amorphous Nb40N39P18Si3 oxide by ML-r2SCAN+rVV10 (remark: a learned potential made the glass) → tensile modulus 59 GPa
a-Hf0.51Ti0.36Al0.13Ox by ML-r2SCAN+rVV10 (remark: a learned potential made the glass) → tensile modulus 141 GPa
amorphous Y77B15Ti8 by ML-DFT (r2SCAN) (remark: a learned potential made the glass; the modulus is about 15% above a fully relaxed glass's) → tensile modulus 42 GPa
a-Ge–Te–S (7 at.% Ge, 54 at.% Te and 39 at.% S) by ML-r2SCAN+rVV10 (remark: a learned potential made the glass) → tensile modulus 17 GPa
a-As–Te–Se (9 at.% As, 51 at.% Te and 40 at.% Se) by ML-r2SCAN+rVV10 (remark: a learned potential made the glass) → tensile modulus 17 GPa
a-Si0.46Al0.4Zr0.14Ox by ML-r2SCAN+rVV10 (remark: a learned potential made the glass) → tensile modulus 93 GPa
a-TaLuOx (Ta:Lu = 82:18) by ML-r2SCAN+rVV10 (remark: a learned potential made the glass) → tensile modulus 93 GPa
Co–Fe–Nb amorphous alloy (41 at.% Co, 32 at.% Fe and 27 at.% Nb) by ML-DFT (r2SCAN) (remark: a learned potential made the glass; the modulus is about 15% above a fully relaxed glass's) → tensile modulus 149 GPa
Co–Fe–B amorphous alloy (56 at.% Co, 27 at.% Fe and 17 at.% B) by ML-DFT (r2SCAN) (remark: a learned potential made the glass; the modulus is about 15% above a fully relaxed glass's) → tensile modulus 173 GPa
a-Y-Sc-O-N (cation ratio Y:Sc = 70:30, N/(N+O) = 0.17) by ML-r2SCAN+rVV10 (remark: a learned potential made the glass) → tensile modulus 115 GPa
a-Ge–Se–S (28 at.% Ge, 47 at.% Se and 25 at.% S) by ML-r2SCAN+rVV10 (remark: a learned potential made the glass) → tensile modulus 13 GPa
amorphous Si80Sr20 oxynitride with 12% N by ML-r2SCAN+rVV10 (remark: a learned potential made the glass) → tensile modulus 75 GPa
a-SnSiGaOx (Sn:Si:Ga = 77:17:6) by ML-r2SCAN+rVV10 (remark: a learned potential made the glass) → tensile modulus 111 GPa
a-Ge–Sb–P–Se (12 at.% Ge, 16 at.% Sb, 35 at.% P and 37 at.% Se) by ML-r2SCAN+rVV10 (remark: a learned potential made the glass) → tensile modulus 24 GPa
a-Bi–Te–S (4 at.% Bi, 55 at.% Te and 41 at.% S) by ML-r2SCAN+rVV10 (remark: a learned potential made the glass) → tensile modulus 18 GPa
a-TaAlOx (Ta:Al = 91:9) by ML-r2SCAN+rVV10 (remark: a learned potential made the glass) → tensile modulus 91 GPa
Co–Y–Hf amorphous alloy (66 at.% Co, 22 at.% Y and 12 at.% Hf) by ML-DFT (r2SCAN) (remark: a learned potential made the glass; the modulus is about 15% above a fully relaxed glass's) → tensile modulus 87 GPa
a-Al0.66B0.29Si0.05Ox by ML-r2SCAN+rVV10 (remark: a learned potential made the glass) → tensile modulus 118 GPa
a-Si-Ca-O-N (cation ratio Si:Ca = 53:47, N/(N+O) = 0.47) by ML-r2SCAN+rVV10 (remark: a learned potential made the glass) → tensile modulus 108 GPa
a-Ge–Sb–Se (46 at.% Ge, 14 at.% Sb and 40 at.% Se) by ML-r2SCAN+rVV10 (remark: a learned potential made the glass) → tensile modulus 35 GPa
a-Ta0.48Sn0.24Bi0.17La0.11Ox by ML-r2SCAN+rVV10 (remark: a learned potential made the glass) → tensile modulus 89 GPa
amorphous Ba74Bi26 oxynitride with 12% N by ML-r2SCAN+rVV10 (remark: a learned potential made the glass) → tensile modulus 34 GPa
a-Ti0.57Nb0.35Zn0.08Ox by ML-r2SCAN+rVV10 (remark: a learned potential made the glass) → tensile modulus 100 GPa
amorphous Ti49Hf33Sr12Ta6 oxide by ML-r2SCAN+rVV10 (remark: a learned potential made the glass) → tensile modulus 115 GPa
a-B0.64Si0.23P0.13Ox by ML-r2SCAN+rVV10 (remark: a learned potential made the glass) → tensile modulus 37 GPa
amorphous Si68P32 oxynitride with 67% N by ML-r2SCAN+rVV10 (remark: a learned potential made the glass) → tensile modulus 182 GPa
a-In0.75Mg0.13Al0.12Ox by ML-r2SCAN+rVV10 (remark: a learned potential made the glass) → tensile modulus 113 GPa
a-Hf-Y-Al-O-N (cation ratio Hf:Y:Al = 47:37:16, N/(N+O) = 0.19) by ML-r2SCAN+rVV10 (remark: a learned potential made the glass) → tensile modulus 134 GPa
amorphous silicon-boron-carbon-nitrogen (9 at.% Si, 16 at.% B, 66 at.% C and 9 at.% N, mass density 3.048 g cm⁻³) by ML-r2SCAN+rVV10 (remark: a learned potential made the glass) → tensile modulus 479 GPa
amorphous Fe77B18Ta5 by ML-DFT (r2SCAN) (remark: a learned potential made the glass; the modulus is about 15% above a fully relaxed glass's) → tensile modulus 170 GPa
a-Ga0.51Ge0.33Bi0.1Sn0.06Ox by ML-r2SCAN+rVV10 (remark: a learned potential made the glass) → tensile modulus 84 GPa
a-Hf0.52Mg0.42Zr0.06Ox by ML-r2SCAN+rVV10 (remark: a learned potential made the glass) → tensile modulus 142 GPa